| formula | space group | system | functional | remark | result |
|---|---|---|---|---|---|
| AlxGa1−xSb (x = 0.5625)/AlAs1−xSbx (x = 0.5), strained to InAs0.75Sb0.25 (001) | - | - | ML-HSE06 with spin–orbit coupling | this method failed a lab check | electron barrier from the first layer into the second -0.30 eV |
| CsLaS2 | No. 194 | (0001) surface plane | ML-r²SCAN+rVV10 | - | ionization energy 2.28 eV |
| Ba2S4Sn | No. 14 | - | ML-HSE06 | - | electronic permittivity 4.80 |
| C20H39N5O7 | No. 1 | (111) surface plane | ML-r²SCAN+rVV10 | - | ionization energy 5.35 eV |